Calculated results with some random noise added

{"formula": "wurtzite GaN", "case": "Mn_Ga-V_N pair", "xc": "approximate HSE06", "ε(+1/0) measured down from the conduction band edge [eV]": 2.3}
{"formula": "crystalline InGaZnO4, with Ga and Zn ordered in rows", "case": "O at an interstitial site as a nearest neighbour of H at an interstitial site", "xc": "approximate HSE06", "charge transition level (+2/+1) below the conduction band minimum [eV]": 2.08}
{"formula": "sinoite (Si2N2O)", "case": "F at a site normally held by O and a vacancy left by a missing N atom on neighbouring sites", "xc": "approximate HSE06", "remark": "F_O–v_N can rearrange into a lower defect; at or just beyond a band edge in HSE06", "energy of the -2/-3 transition below the conduction band bottom [eV]": -0.25}
{"formula": "rutile SnO2", "case": "complex of Zn on the Sn site and a Zn atom occupying a Sn site", "xc": "approximate HSE06", "remark": "the host may rearrange around Zn_Sn–Zn_Sn(0); the host may rearrange around Zn_Sn–Zn_Sn(-1)", "0/-1 transition level relative to the CBM (downward) [eV]": 1.43}